{"compound": "SrSnO₃ (001) (orthorhombic perovskite structure)–CuAu (101) interface", "method": "ML-r2SCAN+rVV10", "remark": "this method failed a lab check", "work of interfacial separation per unit area [J/m2]": 1.27}
{"compound": "Hf-terminated HfB₂ (0001) (aluminium diboride structure)–Pb (111) interface", "method": "ML-r2SCAN+rVV10", "remark": "this method failed a lab check", "work of interfacial separation per unit area [J/m2]": 2.65}
{"compound": "Ta₂C (0001) (anti-CdI2 structure)–Sc (0001) interface", "method": "ML-r2SCAN+rVV10", "remark": "this method failed a lab check", "work of interfacial separation per unit area [J/m2]": 3.85}
{"compound": "TaN (112̄0) (ε-TaN structure)–Rh (001) interface", "method": "ML-r2SCAN+rVV10", "remark": "this method failed a lab check", "work of interfacial separation per unit area [J/m2]": 3.38}
{"compound": "Ta-terminated Ta₂N (0001) (ε-Fe2N structure)–Rh (001) interface", "method": "ML-r2SCAN+rVV10", "remark": "this method failed a lab check", "work of interfacial separation per unit area [J/m2]": 6.59}
{"compound": "Co(0001) on IrSi(010) (MnP structure)", "method": "ML-r2SCAN+rVV10", "remark": "this method failed a lab check", "work of interfacial separation per unit area [J/m2]": 4.10}
{"compound": "Na₂O (111) (antifluorite structure)–CoAl (110) interface", "method": "ML-r2SCAN+rVV10", "remark": "this method failed a lab check", "work of interfacial separation per unit area [J/m2]": 0.55}
{"compound": "ZrO₂ (110) (polar orthorhombic hafnia structure)–Rh (001) interface", "method": "ML-r2SCAN+rVV10", "remark": "this method failed a lab check", "work of interfacial separation per unit area [J/m2]": 1.96}
{"compound": "IrO₂ (110) (rutile structure)–Pd (111) interface", "method": "ML-r2SCAN+rVV10", "remark": "this method failed a lab check", "work of interfacial separation per unit area [J/m2]": 2.21}
{"compound": "TaN-terminated Ta₂N (112̄1) (ε-Fe2N structure)–Co (0001) interface", "method": "ML-r2SCAN+rVV10", "remark": "this method failed a lab check", "work of interfacial separation per unit area [J/m2]": 4.24}
{"compound": "TiSi-terminated Ti₅Si₃ (101̄1) (Mn5Si3 structure)–In (101) interface", "method": "ML-r2SCAN+rVV10", "remark": "this method failed a lab check", "work of interfacial separation per unit area [J/m2]": 2.05}
{"compound": "RhSi (110) (FeSi structure)–Os (0001) interface", "method": "ML-r2SCAN+rVV10", "remark": "this method failed a lab check", "work of interfacial separation per unit area [J/m2]": 4.02}